crystalline TaC on an Al2O3 substrate by ML-DFT (r2SCAN) (remark: a learned potential made the glass) → W_sep (unrelaxed) 1.45 J m-2
largely disordered ZrMg on a ZrO2 substrate, interfacial oxygen 2 nm⁻² by ML-DFT (r2SCAN) (remark: a learned potential made the glass) → W_sep (unrelaxed) 3.96 J m-2
Be3Ge on a HfSiO4 substrate by ML-DFT (r2SCAN) (remark: a learned potential made the glass) → W_sep (unrelaxed) 1.80 J m-2
largely disordered Al3Sr on an Al2O3 substrate, interfacial oxygen 7 nm⁻² by ML-DFT (r2SCAN) (remark: a learned potential made the glass) → W_sep (unrelaxed) 2.48 J m-2
crystalline Ta3Ru on amorphous SiO2 by ML-DFT (r2SCAN) (remark: a learned potential made the glass) → W_sep (unrelaxed) 2.33 J m-2
CdPb on an Al2O3 substrate by ML-DFT (r2SCAN) (remark: a learned potential made the glass) → W_sep (unrelaxed) 0.32 J m-2
crystalline Ti3Hf on an Al2O3 substrate by ML-DFT (r2SCAN) (remark: a learned potential made the glass) → W_sep (unrelaxed) 4.31 J m-2
crystalline TaZrN2 on a HfO2 substrate by ML-DFT (r2SCAN) (remark: a learned potential made the glass) → W_sep (unrelaxed) 1.23 J m-2
Ni3Zr on a HfSiO4 substrate by ML-DFT (r2SCAN) (remark: a learned potential made the glass) → W_sep (unrelaxed) 1.72 J m-2
crystalline Bi3Hf on an Al2O3 substrate, interfacial oxygen 4.5 nm⁻² by ML-DFT (r2SCAN) (remark: a learned potential made the glass) → W_sep (unrelaxed) 2.42 J m-2
crystalline Ir3Ag on a HfO2 substrate by ML-DFT (r2SCAN) (remark: a learned potential made the glass) → W_sep (unrelaxed) 1.28 J m-2
Tl3Sn on a ZrO2 substrate by ML-DFT (r2SCAN) (remark: a learned potential made the glass) → W_sep (unrelaxed) 0.28 J m-2